These calculated values have been blurred a little, so none is exact

crystalline InGaZnO4, with Ga and Zn ordered in rows, Al_Zn substitutional defect adjacent to the F_i defect
functional: approximate HSE06
remark: F_i can rearrange into a lower defect
charge-conserving binding energy for Al_Zn(+1) + F_i(-1) → Al_Zn–F_i(0): 0.66 eV

monoclinic ZrO2 (P21/c), Ge on Zr's site next to Ta on Zr's site
functional: approximate HSE06
binding energy in the neutral charge state: 0.83 eV

β-Ga2O3, O vacancy in the first coordination shell of the Ge_Ga substitutional defect
functional: approximate HSE06
binding energy (positive if they attract) (Ge_Ga(+1) + v_O(0) → Ge_Ga–v_O(+1)): 0.89 eV

alpha-quartz SiO2 (P3221), 1NN complex of an extra Cu atom between lattice sites with the Zr_Si substitutional defect
functional: approximate HSE06
binding energy for all-neutral constituents: 0.73 eV

silicon, substitutional platinum on the silicon sublattice next to antimony at a silicon site
functional: approximate HSE06
pair binding energy for a Fermi level at mid-gap: 0.06 eV

wurtzite GaN (P63mc), In_Ga-V_N pair
functional: approximate HSE06
energy released by the reaction In_Ga(0) + v_N(+3) → In_Ga–v_N(+3): 0.01 eV

Hf0.5Zr0.5O2 in hafnia's polar orthorhombic form, with Hf and Zr in alternate (001) planes, nearest-neighbour configuration of the Mg-on-Hf substitution and the Ti_Hf substitutional defect
functional: approximate HSE06
remark: the host may rearrange around Mg_Hf–Ti_Hf(+1); the host may rearrange around Mg_Hf(+1); a lower state of Mg_Hf(+1) may be missing
reaction energy gain for Mg_Hf(+1) + Ti_Hf(0) → Mg_Hf–Ti_Hf(+1): 0.78 eV

theta-Al2O3 (C2/m), complex of substitutional Mg on the Al site and a vacancy on the Al sublattice at nearest-neighbour separation
functional: approximate HSE06
remark: Mg_Al–v_Al(-3) may not be converged; Mg_Al–v_Al can rearrange into a lower defect
binding energy (positive if they attract) (Mg_Al(-1) + v_Al(-2) → Mg_Al–v_Al(-3)): -0.1 eV